Estimates for ideal, clean interfaces

Formula	Method	Remark	Result
P42/mnm MoO2(001) on F-43m BP(110)	estimated r2SCAN+rVV10	this method failed a lab check: work of separation	work per unit area to separate the interface into two free surfaces 1.2 J/m²
Ti(0001) coating on Si-terminated FeSi-structured CoSi(111)	estimated r2SCAN+rVV10	this method has passed no lab check, and failed one on pairs that react	reversible work per unit area to separate the interface into two free surfaces 4.83 J/m²
CaTe(100) covered by RuAl(100)	estimated r2SCAN+rVV10	this method failed a lab check: work of separation	work per unit area to separate the interface into two free surfaces 2 J/m²
Ca2Si(011) covered by Ca2Sn(001)	estimated r2SCAN+rVV10	-	work per unit area to separate the interface into two free surfaces 1.15 J/m²
Ba2CaWO6(112) covered by cubic CdS(110)	estimated r2SCAN+rVV10	-	work per unit area to separate the interface into two free surfaces 0.78 J/m²
K(110) coating on rhombohedral trifluoride-structured AlF3(01−12)	estimated r2SCAN+rVV10	this method failed a lab check: a work of adhesion's change between two substrates	reversible work per unit area to separate the interface into two free surfaces 0.6 J/m²
Fd-3m TiW(100) [bcc (100)] on F-43m ScNiSb(100)	estimated r2SCAN+rVV10	this method failed a lab check: work of separation	work per unit area to separate the interface into two free surfaces 3 J/m²
SrPd2(100) covered by WB(112)	estimated r2SCAN+rVV10	-	work per unit area to separate the interface into two free surfaces 2.73 J/m²